Machine-learning estimates, not calculations

{"compound": "SiC", "space_group": "F-43m", "system": "Fe migration by the interstitial mechanism, 3C, charge +1", "method": "estimated HSE06", "diffusion barrier [eV]": 2.55}